Machine-learning estimates, not calculations

{"formula": "Hf0.5Zr0.5O2 in hafnia's polar orthorhombic form, with Hf and Zr in alternate (001) planes", "case": "Na on Zr's site next to interstitial Be", "xc": "ML-estimated HSE06", "energy gain upon Na_Zr(-1) + Be_i(+2) → Na_Zr–Be_i(+1) [eV]": 0.97}
{"formula": "bulk hexagonal BN", "case": "Be on B's site next to Ca on B's site", "xc": "ML-predicted HSE06", "neutral complex dissociation energy [eV]": 2.27}
{"formula": "α-Al2O3", "case": "Be_Al-Ge_Al complex", "xc": "estimated HSE06", "binding energy of the -4 complex [eV]": -0.85}
{"formula": "monoclinic ZrO2", "case": "F on O's site next to Si on O's site", "xc": "ML-HSE06", "binding energy (positive if they attract) (Fermi level at the conduction band's bottom) [eV]": 0.58}